These calculated values have been blurred a little, so none is exact.

What does approximate DFT (r2SCAN) give for the three-dimensional diffusion barrier (upper limit) of interstitial Si (Siᵢ) diffusion in HfZrO₄ (Pc, ordered ferroelectric, q=+4)? 3.36 eV.
Based on approximate DFT (r2SCAN), the three-dimensional diffusion barrier (upper limit) for interstitial W (Wᵢ) diffusion in LaAlO₃ (R3̄c, rhombohedral, q=+2, unpaired electrons: 2) (remark: If the spin changes on the way, to 0 unpaired electrons, the barrier in r2SCAN could be as low as 1.05 eV, or lower if opposite spins part; If the spin changes on the way, to 0 unpaired electrons, the barrier in HSE06 could be as low as 1.02 eV, or lower if opposite spins part) is estimated at 1.28 eV.
Method: approximate DFT (r2SCAN); property: three-dimensional diffusion barrier (upper limit); structure: As migration by the interstitial mechanism in HfSiO4 (I41/amd, zircon-type, charge -1); value: about 1.43 eV.
The approximate DFT (r2SCAN) data give the three-dimensional diffusion barrier (upper limit) for interstitial Mn (Mnᵢ) diffusion in HfO₂ (P2₁/c, monoclinic, q=+3, unpaired electrons: 4) as about 3.22 eV.
Method: approximate DFT (r2SCAN); property: three-dimensional diffusion barrier (upper limit); structure: interstitial B (Bᵢ) diffusion in HfO₂ (P2₁/c, monoclinic, q=+3); value: 3.2 eV.
The approximate DFT (r2SCAN) number for the upper-bound migration energy Em parallel to the (0 0 1) plane of interstitial Sn (Snᵢ) diffusion in Ga₂O₃ (C2/m, β-phase, q=+2) is about 2.23 eV.
The value we adopt for the approximate DFT (r2SCAN) three-dimensional diffusion barrier (upper limit) of interstitial F (Fᵢ) diffusion in HfO₂ (P2₁/c, monoclinic, q=+1) (remark: The r2SCAN search in 96 sites also met a path whose top is at only about 1.8 eV; At the highest saddle the closed shell isn't the lowest electronic state; If the spin changes on the way, to 2 unpaired electrons, the barrier in r2SCAN could be as low as 1.86 eV; If the spin changes on the way, to 2 unpaired electrons, the barrier in HSE06 could be as low as 2.31 eV) is 2.89 eV.
The value we adopt for the approximate DFT (r2SCAN) three-dimensional diffusion barrier (upper limit) of interstitial Au (Auᵢ) diffusion in ZrO₂ (P2₁/c, monoclinic, q=-1) (remark: The r2SCAN search in 96 sites also met a path whose top is at only about 1.3 eV) is about 3.3 eV.
With approximate DFT (r2SCAN), the three-dimensional diffusion barrier (upper limit) for interstitial Sb (Sbᵢ) diffusion in GeO₂ (P4₂/mnm, rutile, q=+5) is 2.6 eV.
The approximate DFT (r2SCAN) result for the three-dimensional diffusion barrier (upper limit) of interstitial Mg (Mgᵢ) diffusion in HfO₂ (P2₁/c, monoclinic, q=+2) is about 2.33 eV.
We consider interstitial Sb (Sbᵢ) diffusion in WSe₂ (P6₃/mmc, bulk 2H, q=0, unpaired electrons: 1) (remark: r2SCAN's barrier changed by -0.13 eV from the smaller supercell to the larger, so it may not be converged in the cell's size), for which the approximate DFT (r2SCAN) three-dimensional diffusion barrier (upper limit) is about 3.0 eV.
Note on H migration by the interstitial mechanism in ZrO2 (P21/c, monoclinic, charge -1): three-dimensional diffusion barrier (upper limit) with approximate DFT (r2SCAN) is about 2.43 eV.
For vacancy-assisted diffusion of substitutional In on Ti sites in Ti (P6₃/mmc, hcp), the three-dimensional diffusion barrier (upper limit) at the approximate DFT (r2SCAN) level of theory is 0.73 eV.
